Formula	Symmetry	Case	Method	Remark	Result
AsBiCa$_{4}$O	I4mm	-	ML-DFT-r2SCAN	-	K$_{0}$ 52 GPa
IrTi$_{5}$Y	P4/mmm	(113) surface	ML-RPBE	-	adsorption energy of CH$_{3}$ calculated with the RPBE functional -0.20 eV
Rb$_{2}$Te$_{3}$	Immm	-	ML-DFT-r2SCAN	-	G 9.1 GPa
Fddd SrN6(113) on I-4 BPO4(100)	-	-	ML-r2SCAN+rVV10	this method failed a lab check	interface separation energy 0.66 J/m2
cubic La$_{2}$Zr$_{2}$O$_{7}$ (110) on tetragonal CuGaS$_{2}$ (101), fit 2	-	-	ML-r2SCAN+rVV10	this method failed a lab check	interface separation energy 0.79 J/m2
Hf$_{2}$N$_{2}$S	P$\bar{3}$m1	niobium substitutional on hafnium	ML-r2SCAN with HSE06 band edges	further charges may be stable	(1+/0) donor level above the valence band 1.64 eV
melt-quenched amorphous Ge$_{0.2}$Si$_{0.08}$S$_{0.72}$	-	-	ML-DFT-HSE06	a learned potential made the glass	estimated band gap E$_{g}$ excluding band-tail states 3.23 eV
In0.0625Al0.75Ga0.1875Sb/In0.125Al0.875Sb on InP(001)	-	-	ML-HSE06 + spin-orbit coupling	this method failed a lab check	hole barrier from In$_{0.0625}$Al$_{0.75}$Ga$_{0.1875}$Sb into In$_{0.125}$Al$_{0.875}$Sb 0.05 eV
Ti$_{2}$Ga/ZnTe (001) interface	-	-	ML-DFT-r2SCAN	-	interface energy per unit area 0.62 J/m2
N$_{8}$NbPa$_{3}$Ra$_{2}$	Fmmm	(001) surface, from the bulk band edges	ML-DFT-HSE06	-	ionization potential (IP) 2.03 eV
cubic Rh (100) on hexagonal NbN (10$\bar{1}$0)	-	-	ML-r2SCAN+rVV10	this method failed a lab check	interface separation energy 3.36 J/m2
As$_{2}$CdRb$_{2}$Sr	P$\bar{4}$m2	-	ML-DFT-HSE06	-	estimated E$_{g}$ 1.01 eV
C$_{10}$H$_{11}$ZnHfO$_{8}$	P$\bar{1}$	-	ML-r2SCAN+rVV10	-	average electron effective mass 9.6 m0
largely disordered HfPt on amorphous ZrO2	-	-	ML-DFT-r2SCAN	a learned potential made the glass; this method failed a lab check	EWF 3.66 eV
CoGe$_{4}$Ni$_{3}$	P2$_{1}$/m	(012) surface	an ML model of the study of adsorption in HSE06 (starting from r2SCAN's structures)	-	ΔE$_{ads}$(CO) at the HSE06 level -1.60 eV
BaSrBr4	P212121	(201) surface	ML-r2SCAN+rVV10	-	surface formation energy 0.36 J/m2
hexagonal NbSe$_{2}$ (0001) on tetragonal FePt (100)	-	-	ML-r2SCAN+rVV10	this method failed a lab check	interface separation energy 1.96 J/m2
Ag$_{2}$In$_{2}$SSe$_{3}$	C2	nitrogen substitutional on sulfur	ML-r2SCAN+rVV10 with HSE06 band edges	further charges may be stable	(0/1-) acceptor level above the valence band 0.38 eV
HfNb$_{2}$Pt$_{4}$Rh$_{5}$	I4/mmm	-	ML-DFT-r2SCAN	-	Drude plasma energy ħΩ_p 4.12 eV
Tl impurity in Ti at T = 550 K	-	-	ML-DFT-r2SCAN	-	segregation free energy at grain boundaries (ΔF$_{seg}$) -0.34 eV
BePbTi2O6	R3m	-	ML-r2SCANh	without LO-TO splitting	top zone-centre optical mode 893 1/cm
In2O3	Pbcn	Ni on In's site, in the growth that favours it most	ML-r2SCAN with HSE06 band edges	further charges may be stable	formation energy with the Fermi level at midgap 1.10 eV
BiIn$_{3}$Te$_{4}$	Cc	indium-on-bismuth antisite defect	ML-DFT-HSE06	further charges may be stable	(1+/0) donor level above the valence band 0.50 eV
Sn3Bi2P6	R-3m	P migration by the interstitial mechanism, path: the easiest	ML-r2SCAN+rVV10 on a learned potential's paths	-	migration barrier E$_{m}$ 0.82 eV